Estimated by a model fitted to DFT

{"compound": "tetragonal ZrS(001)/cubic MgAg(110) stack", "method": "estimated r2SCAN+rVV10", "ideal work of separation (W_sep) [J/m2]": 0.83}
{"compound": "Ni(001) coating on V-ended VB2(0001)", "method": "estimated r2SCAN+rVV10", "remark": "this method has passed no lab check, and failed one on pairs that react", "separation work [J/m2]": 5.72}
{"compound": "brownmillerite Ba2In2O5(100)/spinel ZnCr2O4(100) stack", "method": "estimated r2SCAN+rVV10", "ideal work of separation (W_sep) [J/m2]": 3.77}
{"compound": "CsCl-type TmTl(100)/hexagonal BaAg5(11-21) stack", "method": "estimated r2SCAN+rVV10", "ideal work of separation (W_sep) [J/m2]": 2.11}
{"compound": "Pm-3m LaZn(111) on Fm-3m ZrN(100)", "method": "estimated r2SCAN+rVV10", "ideal work of separation (W_sep) [J/m2]": 1.87}
{"compound": "B2 ErMg(111)/fcc Co(111) stack", "method": "estimated r2SCAN+rVV10", "ideal work of separation (W_sep) [J/m2]": 3.2}
{"compound": "P212121 ZnO2H2(101) on P2/c ScTaO4(010)", "method": "estimated r2SCAN+rVV10", "ideal work of separation (W_sep) [J/m2]": 1.02}
{"compound": "β′-NbRu(101)/tetragonal NbPd3(101) stack", "method": "estimated r2SCAN+rVV10", "ideal work of separation (W_sep) [J/m2]": 4.99}
{"compound": "Fm-3m ScSe(100) on Pnma CaSnO3(001)", "method": "estimated r2SCAN+rVV10", "remark": "this method failed a lab check: work of separation", "ideal work of separation (W_sep) [J/m2]": 2.45}
{"compound": "orthorhombic NiGe(011)/bcc Na(100) stack", "method": "estimated r2SCAN+rVV10", "ideal work of separation (W_sep) [J/m2]": 1.42}
{"compound": "D03 Fe3Si(111)/cubic RhSi(111) stack", "method": "estimated r2SCAN+rVV10", "ideal work of separation (W_sep) [J/m2]": 4.8}
{"compound": "fcc Pt(110)/tetragonal Ca4As2O(101) stack", "method": "estimated r2SCAN+rVV10", "remark": "this method failed a lab check: work of separation", "ideal work of separation (W_sep) [J/m2]": 2.73}
{"compound": "tetragonal MnGa(001)/cubic K2PtCl6(100) stack", "method": "estimated r2SCAN+rVV10", "remark": "this method failed a lab check: work of separation", "ideal work of separation (W_sep) [J/m2]": 0.72}
{"compound": "L12 ScRh3(111)/rhombohedral PtTe(0001) stack", "method": "estimated r2SCAN+rVV10", "ideal work of separation (W_sep) [J/m2]": 2.04}
{"compound": "Sr(001) coating on Ti-ended Ti2AlN(0001)", "method": "estimated r2SCAN+rVV10", "remark": "this method has passed no lab check, and failed one on pairs that react", "separation work [J/m2]": 1.84}
{"compound": "orthorhombic InGaN2(110) [wurtzite (10-10)]/monoclinic PbTi3O7(001) stack", "method": "estimated r2SCAN+rVV10", "ideal work of separation (W_sep) [J/m2]": 1.17}